compound	space group	case	theory	remark	result
MgPd(110) [Pm-3m]/ThS3(001) [P21/m]	-	-	ML-r2SCAN+rVV10 with HSE06 band edges	this method failed a lab check	n-SBH 0.29 eV
Tb2Ru2Sb(201)	P4/mbm, No. 127	-	ML-RPBE	-	CH3 adsorption energy using the revised PBE functional of Hammer, Hansen and Nørskov 0.43 eV
ordered Ba0.75Sr0.25Mg(104)	P4/mmm, No. 123	-	ML-r2SCAN	-	surface formation energy 0.48 J/m2
Zr8Ge2C7	R-3m, No. 166	-	ML-r2SCAN	-	bulk modulus B_0 193 GPa
Nb6RuPt(001)	P4/mmm, No. 123	-	ML-r2SCAN	-	electron work function 4.05 eV
Ge/In0.1875Al0.3125Ga0.5As on AlAs0.3125P0.6875(001)	-	-	ML-HSE06 + SOC	this method failed a lab check	conduction band step from the first layer to the second layer 0.06 eV
LaZnSn	P63/mmc	(11-20) surface	ML-r2SCAN	-	surface formation energy 1.03 J/m2
1L SnSe supported on TiTe2	-	-	ML-r2SCAN+rVV10	-	rigid work of separation 0.36 J/m2